Machine-learning estimates, not calculations

Within ML-r²SCAN+rVV10, F-43m ScNiBi(110) on I4/mmm Ba2PbO4(001) is found to have an ideal work of separation of 1.96 J/m2.